Approximate values from a learned model for possibly hypothetical materials.

With ML-HSE06, we obtain for CsNbO3 (R-3) a predicted band gap of 5.43 eV. With ML-r²SCAN, we obtain for an isolated Sc impurity in hexagonal titanium (Ti) (P63/mmc, #194) a solution energy relative to the elemental solute of 0.44 eV. Calculations on triclinic KRbMgPt2Se6 (P-1, #2) with ML-r²SCAN yield an optical dielectric constant calculated with r2SCAN of 7.64. With ML-r2SCAN+rVV10, we obtain for rhombohedral Rh3S3Br (R-3, #148) a shear elastic modulus of 45.3 GPa. Calculations on LaAl0.75Lu0.25O3/Ba0.5Pb0.5TiO3 on KTa0.75Sb0.25O3(001) with an ML model of a dielectric-dependent hybrid+SOC (remark: this method failed a lab check) yield a valence band offset Ev(LaAl0.75Lu0.25O3) − Ev(Ba0.5Pb0.5TiO3) of -0.61 eV. With ML-r2SCAN+rVV10, we obtain for amorphous 57.9Ga2O3-17.5Al2O3-24.6ZrO2 (mol%) (remark: a learned potential made the glass) an elastic modulus (E) of 125 GPa. Calculations on a dilute Pt solute in Pd (Fm-3m) with ML-r²SCAN yield a solution energy relative to the elemental solute of -0.10 eV. With ML-r2SCAN+rVV10, we obtain for monoclinic Ta2NiSe7 (C2/m, #12) an intraband plasma frequency of 1.12 eV. With an ML model of a dielectric-dependent hybrid+SOC, we obtain for NaSbO3/LaAlO3 on NaTa0.75Sb0.25O3(001) (remark: this method failed a lab check) a conduction band offset Ec(LaAlO3) − Ec(NaSbO3) of 2.67 eV. With ML-r²SCAN, we obtain for tetragonal NaLa(NH2)4 (P-4m2, #115) a hole mass of 4.2 m0. Calculations on the neutral point defect V_{Se} in monoclinic SrNb5Se8 (C2/m, #12) (Se-rich) with ML-r2SCAN+rVV10 yield a defect formation enthalpy ΔHf of 3.51 eV. Calculations on In0.6875Ga0.3125As/In0.6875Al0.3125As on InAs0.125P0.875(001) with ML-HSE06+SOC (remark: this method failed a lab check) yield a conduction band offset Ec(In0.6875Al0.3125As) − Ec(In0.6875Ga0.3125As) of 0.37 eV. Calculations on rhombohedral Mg3Ti4Nb3V2Cu3O22 (R-3, #148) with ML-r²SCAN yield a hole mass of 12.9 m0. Calculations on Os and Sb on each other's sites in PaOsSb3 (Pbcm) (charge: 0) with ML-r²SCAN yield an antisite pair formation energy (nearby sites) of 3.32 eV. With ML-DD-RSH-CAM, we obtain for Pt on Nb's site in BiNbO4 (I41/a) (remark: further charges may be stable) an acceptor ionization energy (0/−) of 1.44 eV. Calculations on orthorhombic TlScHfS4 (Pnma, #62) with ML-HSE06 yield a predicted band gap of 1.89 eV.